This document contains no calculations or measurements, only machine-learned estimates of what each named method would give. Some random noise has been added.

Within ML-r2SCAN, the interfacial segregation energy for an interstitial Mn atom at the Si(111) face beneath a layer of V3B2 (remark: an idealized interface) comes to -3.2 eV.
Entry for B on the Ge sublattice at the NbN/Ge(001) interface (remark: an idealized interface): ML-r2SCAN interfacial dopant segregation energy = 0.3 eV.
For a single Hf interstitial at the interface of Rh2Ge (Co2Si type) on Si(001) (remark: an idealized interface), the ML-r2SCAN best-site segregation energy is -3.1 eV.
The ML-r2SCAN value of the interface segregation energy (lowest-energy interface site minus semiconductor bulk site) for an interstitial O atom at the buried interface of Ir-covered Si(111) (remark: an idealized interface) is -0.7 eV.
The predicted best-site segregation energy (interface minus semiconductor interior) for a substitutional Be atom at an interface site in the Ti/SiGe(001) stack (remark: an idealized interface), using ML-r2SCAN, is -1.5 eV.
Entry for an interstitial Ta atom in the interfacial region of amorphous Ti0.6Zn0.4O1.6/SiGe(001) (remark: an idealized interface; a learned potential made the glass): ML-r2SCAN interface segregation energy (lowest-energy interface site minus semiconductor bulk site) = -2.3 eV.
Result for a single Bi atom replacing Si at the buried interface of ZrMo2-covered Si(111) (remark: an idealized interface), ML-r2SCAN level, best-site segregation energy (interface minus semiconductor interior): -1.2 eV.
Density functional theory with ML-r2SCAN puts the segregation energy (final minus initial energy as the dopant leaves the semiconductor interior for the best interface site) for substitutional In at the boundary between Ge(001) and a film of amorphous HfO2 (remark: an idealized interface; a learned potential made the glass) at about -0.8 eV.
The short answer is that the ML-r2SCAN segregation energy (final minus initial energy as the dopant leaves the semiconductor interior for the best interface site) for a single Mn interstitial at the Ge(001) face beneath a layer of amorphous AlLaO3 (remark: an idealized interface; a learned potential made the glass) is -1.3 eV.
The value we adopt for the ML-r2SCAN bulk-to-interface transfer energy (dopant energy at the best interface site minus that in the semiconductor) of substitutional Sn sitting between the Ru film and the Ge(110) surface (remark: an idealized interface) is -0.3 eV.
Method: ML-r2SCAN; property: segregation energy (final minus initial energy as the dopant leaves the semiconductor interior for the best interface site); structure: one P atom in place of a host Si atom at an interface site in the Cr/Si(111) stack (remark: an idealized interface); value: -0.9 eV.
